Estimated by a model fitted to DFT

We ran estimated HSE06 on a tantalum atom occupying an aluminum site paired with yttrium substituting for aluminum in θ-Al2O3 (remark: shallow levels aren't counted) and found that its transition level for +1/0 relative to the VBM is 4.88 eV.